| compound | space group | functional | result |
|---|---|---|---|
| SrBaC2O6 | Fm-3m | ML-r2SCAN | volume per atom 14.4 Å^3/atom |
| PdFe2F6 | P42/mnm | ML-r2SCAN+U | vibrational Helmholtz energy A_vib at 50 K 46.2 meV atom⁻¹ |
| TeGe4O9 | C2 | ML-r2SCAN | ionic permittivity 7.4 |
| BaCu(SO3)2 | Pmn21 | ML-r2SCAN and HSE06 | largest longitudinal piezoelectric charge coefficient 5.3 pC/N |